Surrogate-model predictions for possibly hypothetical materials.

With ML-RPBE, we obtain for the (112) surface of FeGe6Au in P4/mmm an adsorption energy of CO calculated with the RPBE functional of -0.90 eV.

With ML-r²SCAN, we obtain for the (111) surface of Co21In2B6 in Fm-3m a H2O adsorption energy (r2SCAN) of -0.59 eV.